Crystal  Symmetry  Functional  Result
Sr2PdCu3Si4  #115  ML-r2SCAN  DOS at EF 0.40 per eV per atom
Ca3RhN3  #176  ML-r2SCAN  elastic constant C33 173 GPa